Machine-learning estimates for known or invented materials (not first-principles results).

ML-r²SCAN gives a-Al$_{0.61}$Si$_{0.28}$Ba$_{0.11}$O$_{0.894}$N$_{0.461}$ (remark: a learned potential made the glass) a static dielectric constant of 9.
ML-r²SCAN gives a-(ZnO)$_{0.613}$(In$_{2}$O$_{3}$)$_{0.156}$(SnO$_{2}$)$_{0.231}$ (remark: a learned potential made the glass) a static dielectric constant of 15.
ML-r²SCAN gives a-Si$_{0.53}$Mg$_{0.36}$K$_{0.11}$O$_{1.11}$N$_{0.244}$ (remark: a learned potential made the glass) a static dielectric constant of 7.4.
ML-r²SCAN gives a-Ge$_{16}$As$_{20}$Sb$_{19}$Se$_{45}$ (remark: a learned potential made the glass) a static dielectric constant of 17.
ML-r²SCAN gives amorphous Zr62Ti28La10 oxide (remark: a learned potential made the glass) a static dielectric constant of 25.
ML-r²SCAN gives a-(SnO$_{2}$)$_{0.675}$(Ga$_{2}$O$_{3}$)$_{0.212}$(In$_{2}$O$_{3}$)$_{0.113}$ (remark: a learned potential made the glass) a static dielectric constant of 14.
ML-r²SCAN gives amorphous Zr59Hf37Si4 oxynitride with 50% N (remark: a learned potential made the glass) a static dielectric constant of 27.
ML-r²SCAN gives a-Si$_{25}$B$_{19}$N$_{39}$H$_{17}$ (at.%, ρ = 2.541 g/cm³) (remark: a learned potential made the glass) a static dielectric constant of 8.